Within ML-r2SCAN+U, tetragonal MnCrSbO$_{6}$ (P4$_{2}$nm, no. 102) is found to have a hole density of states mass of 7.7 m_e.